Estimates for ideal, clean interfaces

MnAs (10-10) deposited on Ta2C (01-11); ML-estimated r2SCAN+rVV10; interface separation energy: 2.57 J/m^2